Neural-network predictions for real and hypothetical materials (not calculations):

We ran ML-r2SCAN meta-GGA on Y3Zn2 in P4/mbm, no. 127 and found that its plasmonic quality −ε1/ε2 at 633 nm is 0.72.
We ran ML-r2SCAN meta-GGA on Ta6Co2Ir3N in Pm, no. 6 and found that its plasmonic quality −ε1/ε2 at 633 nm is 0.00.
When CrAg2Ir in I-4m2, no. 119 is calculated with ML-r2SCAN meta-GGA, the plasmonic quality −ε1/ε2 at 633 nm is 0.26.
We ran ML-r2SCAN meta-GGA on AuNb2 in Fm-3m, no. 225 and found that its plasmonic quality −ε1/ε2 at 633 nm is 0.20.
When Zr4C3Sn in P63/mmc is calculated with ML-r2SCAN meta-GGA, the plasmonic quality −ε1/ε2 at 633 nm is 0.01.
We ran ML-r2SCAN+rVV10 on Zr3Cr2N6 in P3m1, no. 156 and found that its plasmonic quality −ε1/ε2 at 633 nm is 0.02.
When YNi5Si2 in Immm, no. 71 is calculated with ML-r2SCAN meta-GGA, the plasmonic quality −ε1/ε2 at 633 nm is 0.45.
We ran ML-r2SCAN meta-GGA on Mg2Pt3In4 in C2/m and found that its plasmonic quality −ε1/ε2 at 633 nm is 0.49.
When CaOs2 in P6_3/mmc, no. 194 is calculated with ML-r2SCAN meta-GGA, the plasmonic quality −ε1/ε2 at 633 nm is 0.19.
When Ba4Ca7Pa2PdPt2 in Fmmm, no. 69 is calculated with ML-r2SCAN meta-GGA, the plasmonic quality −ε1/ε2 at 633 nm is 0.54.
We ran ML-r2SCAN meta-GGA on Ca2Zn3Ti4Al in P-4m2, no. 115 and found that its plasmonic quality −ε1/ε2 at 633 nm is 0.13.
We ran ML-r2SCAN meta-GGA on Ti5Ru7Sb3 in R3m and found that its plasmonic quality −ε1/ε2 at 633 nm is 0.00.
We ran ML-r2SCAN meta-GGA on Sr4TiCuAg2 in P3m1, no. 156 and found that its plasmonic quality −ε1/ε2 at 633 nm is 0.83.
We ran ML-r2SCAN meta-GGA on Ba6Mg18Si13Pd9 in F-43m, no. 216 and found that its plasmonic quality −ε1/ε2 at 633 nm is 0.00.
When Hf8GeAs3 in I4/mmm, no. 139 is calculated with ML-r2SCAN meta-GGA, the plasmonic quality −ε1/ε2 at 633 nm is 0.05.
We ran ML-r2SCAN meta-GGA on Ti2In2Sn in Cmcm, no. 63 and found that its plasmonic quality −ε1/ε2 at 633 nm is 0.00.